These notes report only estimates from a machine-learned model of what the named methods would give, not calculations or measurements. Some random noise has been added.

The ML-predicted r2SCAN data give the interfacial segregation energy for the Ti2Cu3 (relaxed from COD 1525232)/Si(110) heterointerface hosting N occupying one Si site (remark: an idealized interface) as about -3.5 eV.
At the ML-predicted HSE06 level, the defect binding energy (pair and separate parts all uncharged, positive means bound) for a defect pair in InGaAs2 (P-4m2) with one Se atom in place of a host As atom next to interstitial C is 0.48 eV.
We report the ML-predicted r2SCAN interface segregation energy (referenced to the dopant inside the semiconductor, negative if the best interface site attracts it) for a single In atom replacing Si sitting between the amorphous Al2O3 film and the Si3Ge(001) surface (remark: an idealized interface; a learned potential made the glass) as about -1.3 eV.
The ML-predicted r2SCAN+rVV10 value of the relaxed work of separation (cost per unit area of detaching the film, with the impurity on the more favourable face) for a film of Rh(001) on SiO2(0001) (quartz structure) with 9.7 atoms/nm² of H at the interface (remark: this method failed a lab check: a work of adhesion's change between two substrates) is about 0.2 J/m2.
ML-predicted HSE06 puts the complex binding energy (sum of the two neutral formation energies minus that of the neutral pair) for the H-on-O substitution immediately neighbouring a single W atom replacing Be in BeO at 4.4 eV.
